{"compound": "glassy Ag₄₇Si₄Te₄₉", "method": "ML-r2SCAN meta-GGA", "remark": "a learned potential made the glass", "low-frequency dielectric constant": 23.9}
{"compound": "amorphous La74Sr16Ti10 oxide", "method": "ML-r2SCAN meta-GGA", "remark": "a learned potential made the glass", "low-frequency dielectric constant": 23.7}
{"compound": "glassy Sn₃₀Ge₅₈Se₁₂", "method": "ML-r2SCAN meta-GGA", "remark": "a learned potential made the glass", "low-frequency dielectric constant": 27.8}
{"compound": "glassy (TiO₂)₀.₆₅₉(Nb₂O₅)₀.₁₃₆(ZrO₂)₀.₂₀₅", "method": "ML-r2SCAN meta-GGA", "remark": "a learned potential made the glass", "low-frequency dielectric constant": 28.1}